These calculated values have been blurred a little, so none is exact

{"formula": "hafnon, HfSiO4", "case": "interstitial Br atom with charge -1", "xc": "approximate HSE06", "remark": "In r2SCAN a form with the displaced host atom further from the guest, or the host further rearranged, lies up to 1.1 eV below the lowest compact form", "long-range migration barrier (along [0 0 1]) [eV]": 0.37}
{"formula": "4H-SiC", "case": "N interstitial with Si on the C sublattice as its nearest neighbour", "xc": "approximate HSE06", "remark": "Si_C–N_i(+3) can rearrange into a lower defect; Si_C–N_i can rearrange into a lower defect; N_i can rearrange into a lower defect", "equilibrium binding energy at the valence band's top [eV]": 2.98}
{"formula": "cubic Sc2O3", "case": "nearest-neighbour pair of a single N atom replacing O and Al substituting for Sc", "xc": "approximate HSE06", "complex binding energy with E_F at mid-gap [eV]": -0.24}
{"formula": "alpha-Al2O3", "sg": "R-3c", "case": "C on Al's site next to Zr on Al's site", "xc": "approximate HSE06", "remark": "C_Al–Zr_Al(-3) has rearranged away from the named sites; the host may rearrange around C_Al–Zr_Al(-3); C_Al–Zr_Al(-4) has rearranged away from the named sites; the host may rearrange around C_Al–Zr_Al(-4)", "energy of the -3/-4 transition above the valence band top [eV]": 6.17}
{"formula": "SiGe, ordered as zinc blende (the real alloy is random)", "case": "complex of a vacancy on the silicon site and an oxygen interstitial", "xc": "approximate HSE06", "remark": "v_Si–O_i(0) can rearrange into a lower defect", "equilibrium binding energy at the valence band's top [eV]": 0.95}
{"formula": "rock-salt MgO", "case": "Al substituting for Mg paired with B replacing a Mg atom", "xc": "approximate HSE06", "remark": "Al_Mg–B_Mg can rearrange into a lower defect", "position of the +2/+1 level above the VBM [eV]": 5.42}
{"formula": "α-quartz SiO2", "sg": "P3221", "case": "B in place of one Si atom paired with C on the O site", "xc": "approximate HSE06", "transition level for 0/-1 relative to the VBM [eV]": 6}
{"formula": "wurtzite GaN", "case": "O at a site normally held by N and a vacancy left by a missing Ga atom on neighbouring sites", "xc": "approximate HSE06", "0/-1 thermodynamic level (from VBM) [eV]": 1.56}
{"formula": "monoclinic HfO2", "case": "N interstitial and S at a site normally held by O side by side", "xc": "approximate HSE06", "remark": "S_O–N_i(0) can rearrange into a lower defect; S_O–N_i can rearrange into a lower defect; N_i can rearrange into a lower defect; a level of S_O–N_i may be missing", "E_B (neutral) [eV]": 0.79}
{"formula": "silicon", "case": "first-neighbour pair formed by Bi occupying one Si site and Si at an interstitial site", "xc": "approximate HSE06", "transition level above valence band (0/-1) [eV]": 0.75}
{"formula": "rutile SnO2", "case": "calcium substituting for tin", "xc": "approximate HSE06", "thermodynamic -1/-2 level above the valence band [eV]": 0.84}
{"formula": "β-Ga2O3", "sg": "C2/m", "case": "Ca on the Ga sublattice as a nearest neighbour of the V_O defect", "xc": "approximate HSE06", "transition level above valence band (+3/+2) [eV]": -0.07}